Surrogate-model predictions

Q: What does estimated r²SCAN+rVV10 give for a film of SrMg2Sb2(0001) on MnTe(0001)?
A: The work of separation is 0.48 J/m².

Q: What does estimated r²SCAN+rVV10 give for a film of Ti3AlC(111) on FeNi(001)?
A: The work of separation is 4.65 J/m².